Properties predicted by machine learning for known or invented materials (not first-principles results):

[ML-HSE06] SiS glass (atomic ratio Si:S = 9:91) (remark: a learned potential made the glass): estimated band gap excluding tail states = 3.41 eV
[ML-HSE06] GeAsTe glass (atomic ratio Ge:As:Te = 6:30:64) (remark: a learned potential made the glass): estimated band gap excluding tail states = 1.32 eV
[ML-r2SCAN+D3] GeSiTeSe glass (atomic ratio Ge:Si:Te:Se = 24:9:61:6) (remark: a learned potential made the glass): estimated band gap excluding tail states = 1.03 eV
[ML-r2SCAN] Ta–Sr–Si–O glass (12.6 at.% Ta, 11.6 at.% Sr, 10.9 at.% Si and 64.9 at.% O) (remark: a learned potential made the glass): estimated E_g (with band tails) = 4.03 eV
[ML-HSE06] GaAsTe glass (atomic ratio Ga:As:Te = 13:33:54) (remark: a learned potential made the glass): estimated band gap excluding tail states = 1.39 eV
[ML-HSE06] Si–Sr–O–N glass (31.5 at.% Si, 8.4 at.% Sr, 37.9 at.% O and 22.3 at.% N) (remark: a learned potential made the glass): estimated E_g (with band tails) = 4.28 eV
[ML-HSE06] Si–Sc–O–N glass (30.9 at.% Si, 6.3 at.% Sc, 45.8 at.% O and 17 at.% N) (remark: a learned potential made the glass): estimated E_g (with band tails) = 4.42 eV
[ML-r2SCAN] amorphous Si93Al7 oxynitride with 6% N (remark: a learned potential made the glass): estimated E_g (with band tails) = 4.54 eV